Task: estimate the ML model of a learned potential result for a-SrSiOxNy (Sr:Si = 63:37, O:N = 71:29).
Answer: mass per unit volume 3.98 g/cm3

Task: estimate the ML-DFT-r2SCAN result for a-B–N–H (49 at.% B, 21 at.% N and 30 at.% H, density 1.960 g/cm³) (remark: a learned potential made the glass).
Answer: total dielectric constant (electronic + ionic) 6.80